# Predictions of a model fitted to DFT for known or invented materials (not calculations)

Calculations on monoclinic BaPd2F8 (space group C2/m) with ML-hybrid DFT (HSE06) yield an ε∞ of 3.10.
With ML-r²SCAN+U, we obtain for trigonal Ta2OF8 (space group P3) a bulk modulus B0 of 21.2 GPa.
With ML-DFT (r2SCAN), we obtain for tetragonal PdPtCu (space group P4/nmm) a free-carrier plasma frequency of 6.37 eV.
With ML-hybrid DFT (HSE06), we obtain for NaGaTe2 (space group I-42d) an ε∞ of 5.91.
Calculations on the Tl(10-10)/1L-BiOI junction with ML-r²SCAN+rVV10 with HSE06 band edges (remark: this method failed a lab check) yield an n-SBH of -0.54 eV.
With ML-DFT (r2SCAN), we obtain for trigonal Sc12Ti2Ni10B3Ir3 (space group P-3m1) a free-carrier plasma frequency of 2.43 eV.
Calculations on the Bi(0001)/Al-terminated LiAlO2(101) interface with ML-r²SCAN+rVV10 with HSE06 band edges yield an n-SBH of 3.04 eV.
With ML-r²SCAN with hybrid band edges, we obtain for amorphous Mg0.6Lu0.4O1.03N0.11 on SiGe3 (remark: a learned potential made the glass; this method failed a lab check) a ΔEc (barrier for electrons) of 1.99 eV.
Calculations on monoclinic Ge3WN6 (space group Cm) with ML-DFT (r2SCAN) yield a formation energy of -0.14 eV per atom.
With ML-DFT (r2SCAN), we obtain for Au3Zn on ZnSe(001) a γ_int of 0.66 J/m2.
Calculations on tetragonal ScCuP2(112) surface (space group P4/nmm) with an ML model of the study of adsorption in HSE06 (starting from r²SCAN's structures) yield an E_ads(S) from HSE06 of -1.17 eV.
With ML-r²SCAN+rVV10, we obtain for monoclinic Li5YS4(111) surface (space group P2/m) (from the bulk band edges) an IP of 5.16 eV.
Calculations on the AgMg(110)/LiGaO2(100) interface with ML-r²SCAN+rVV10 (remark: this method failed a lab check) yield an interfacial work of separation of 1.78 J/m2.
Calculations on rhombohedral CrSi2N4(11-20) surface (space group R3m) with ML-DFT (r2SCAN) yield an IP of 5.25 eV.
With ML-r²SCAN+rVV10 with HSE06 band edges, we obtain for the K(110)/anatase-type TiO2(001) interface an n-SBH of -0.07 eV.
With ML-DFT (r2SCAN), we obtain for Ti and Au on each other's sites in Ti2AuN (space group P4/nmm) (charge: 0) a formation energy of a close antisite pair of 3.58 eV.